## rhombohedral SrS₄P₆O₂₄ [#148]
ML-r²SCAN results
static εr: 6.05

## Cd2AlTaO6 [P21/c]
ML-r2SCANh results
static εr: 34.1

## monoclinic Al₃Na₆Ge₃Sb₂O₁₁ [#15]
ML-r2SCANh results
static εr: 8.4

## triclinic P₂TeO₇ [#2]
ML-PBEsol+U results
static εr: 11.7

## tetragonal ordered BaGe₀.₅Si₀.₅N₂ [#82]
ML-r²SCAN results
static εr: 17.1

## orthorhombic VCu₃Te₂Se₂ [#35]
ML-r2SCANh results
static εr: 8.8

## tetragonal ZnLa₂BaO₅ [#127]
ML-r²SCAN results
static εr: 30.7

## tetragonal ordered ZnSi₀.₅Ge₀.₅P₂ [#82]
ML-r²SCAN results
static εr: 11.7

## tetragonal ThSr₂O₄ [#138]
ML-r2SCAN0 results
static εr: 14.6

## HfBe2GeSb2N2O8 [P-1]
ML-r2SCAN+U and HSE06 results
static εr: 12.7

## SrNbF7 [P21/m]
ML-r²SCAN results
static εr: 9.6

## 1:2 ordered perovskite barium nickel niobate
ML-r2SCAN+U and HSE06 results
static εr: 34.3

## monoclinic BeSrGeO₄ [#8]
ML-r²SCAN results
static εr: 8.5

## hexagonal Y₂GdTbLi₄Te₈ [#187]
ML-r2SCAN+rVV10 results
static εr: 17.2

## CuFeAlO4 [Imma]
ML-r2SCAN+U and HSE06 results
static εr: 12.5

## hexagonal LiEu₄C₃N₆I₃ [#194]
ML-r²SCAN results
static εr: 11.6